At the ML-r2SCAN level, Hg5Ni5O4S6 (space group P2) shows a high-frequency dielectric constant ε_∞ (r2SCAN) of 9.5.

According to ML-HSE06 with spin–orbit coupling, In0.75Ga0.25As0.5P0.5/InAlAs (31.25% In), pseudomorphic on GaAs(001) (remark: this method failed a lab check) has a VBM of In0.75Ga0.25As0.5P0.5 relative to In0.3125Al0.6875As of 0.19 eV.